Predictions of a model fitted to DFT for possibly hypothetical materials (not first-principles results).

ML-r2SCAN+U+rVV10 run on Rb₂LiTiBr₆ in C2/m, monoclinic finished: hole mass = 7 m_e
ML-HSE06 with spin-orbit coupling where it matters, averaged at 300 K, over all directions run on RbIn₂AlTe₄ in R3̄, rhombohedral finished: mean hole mass in HSE06 = 0.7 mₑ
ML-r2SCAN+rVV10 run on Ca₂Sb₃PbBr₇Cl₇ in Cm, monoclinic finished: hole mass = 1.3 m_e
ML-r2SCAN+rVV10 run on ZnInAsTe in R3m finished: hole mass = 0.4 m_e
ML-r2SCAN meta-GGA run on Al₂₇As₂₆N in P1, triclinic finished: hole mass = 0.7 m_e
ML-r2SCAN+rVV10 run on Se₁₈H₂₀Li₂O₁₂ in P1̄, triclinic finished: hole mass = 4 m_e
ML-r2SCAN meta-GGA run on Sm₃WO₆(BO₃) in P6₃, hexagonal finished: hole mass = 5 m_e
ML-r2SCAN+rVV10 run on Li5AgCl6 in C2/m finished: hole mass = 2.5 m_e
ML-r2SCAN+rVV10 run on Ba₂SbCl in P3₁21, trigonal finished: hole mass = 2.7 m_e
ML-r2SCAN meta-GGA run on silver bismuth sulfide (AgBiS₂) in R3̄, rhombohedral finished: hole mass = 0.8 m_e
ML-r2SCAN meta-GGA run on disodium hydrogen phosphate (Na₂HPO₄) in P2₁, monoclinic finished: hole mass = 14 m_e
ML-r2SCAN+rVV10 run on Li₂ZnSiTe₄ in I4̄, tetragonal finished: hole mass = 0.6 m_e
ML-r2SCAN meta-GGA run on Sc₂TiGeTeSeO₅ in P1̄, triclinic finished: hole mass = 0.7 m_e
ML-r2SCAN meta-GGA run on CsK8Ga3P6 in Pnma finished: hole mass = 5 m_e
ML-r2SCAN+U run on Sc₄CdMo₃O₁₂ in P1̄, triclinic finished: hole mass = 7 m_e
ML-r2SCAN+rVV10 run on Ba₂As₂C₄Se₇N₂F₁₈ in P4̄2₁m, tetragonal finished: hole mass = 7 m_e
ML-r2SCAN+rVV10 run on Na₃Ce₂AgSe₆ in C2/m, monoclinic finished: hole mass = 2.6 m_e
ML-HSE06 with spin-orbit coupling where it matters, averaged at 300 K, over all directions run on MgIn₂GeN₄ in I4̄, tetragonal, carriers: holes finished: mean hole mass in HSE06 = 1.2 mₑ
ML-r2SCAN+rVV10 run on RbScZnS₃ in I4/m, tetragonal finished: hole mass = 0.9 m_e
ML-r2SCAN meta-GGA run on Nb₂Rh₂GaBi in I4̄2d, tetragonal finished: hole mass = 0.6 m_e
ML-r2SCAN meta-GGA run on Rb4Pa3UO12 in Im-3m finished: hole mass = 24 m_e
ML-r2SCAN, averaged at 300 K, over all directions run on C4H12N2O9SU in C2/m finished: mean hole mass = 12 mₑ
ML-r2SCAN meta-GGA run on Si₆B₅Sb₂P₃ in I4̄2m, tetragonal finished: hole mass = 0.32 m_e
ML-r2SCAN meta-GGA run on Sr8S3N4 in C2/c finished: hole mass = 4 m_e
ML-r2SCAN meta-GGA run on SrYScO₄ in Pna2₁, orthorhombic finished: hole mass = 3.0 m_e
ML-r2SCAN+rVV10 run on C₁₈H₁₅ClN₄O₂ in P1̄, triclinic finished: hole mass = 10 m_e
ML-r2SCAN+rVV10 run on Al₄Zn₂WSe₁₀ in C2/c, monoclinic finished: hole mass = 2.7 m_e
ML-HSE06 with spin-orbit coupling where it matters, averaged at 300 K, over all directions run on MgZr3Zn3S4O7 in P-1, carriers: holes finished: mean hole mass in HSE06 = 1.0 mₑ
ML-r2SCAN+rVV10, averaged at 300 K run on Tl₂Ag₂HfTe₄ in P4₂/mcm, tetragonal finished: mean hole mass = 0.6 mₑ
ML-r2SCAN meta-GGA run on LaCuHf₂N₄ in Cmcm, orthorhombic finished: hole mass = 0.9 m_e
ML-r2SCAN+rVV10 run on C₁₆H₂₈Cl₂N₄KS₂ in P1̄, triclinic finished: hole mass = 16 m_e
ML-r2SCAN meta-GGA run on SrMn₃HfN₅ in Cmc2₁, orthorhombic finished: hole mass = 3 m_e